Estimates, from a fitted model

Columns: ML-estimated effective electron mass [m₀]; ML-estimated band gap [eV]; ML-estimated atomic volume [Å³]
Ba₂Cd₂Ga₄PtO₁₁ = 0.42 2.80 13.95
Ho4PbS7 = 0.9 2.00 22.8
Cd₁.₄₂Mn₀.₀₃In₁.₁Sn₀.₄₅O₄ = 0.20 2.81 12.91
LuTeBr (space group P3m1) = 0.70 2.33 32.9
Ge₀.₄Sn₀.₆Te₂ = 0.24 0.27 32.2
Cd₂Si = 0.15 0.51 21.9
KTaSiTe₂Se₃ = 0.62 1.23 29.6
Ga₂Mo₃O₉ = 6.4 1.22 10.79
Sr₂SmNbO₆ = 0.9 3.86 14.44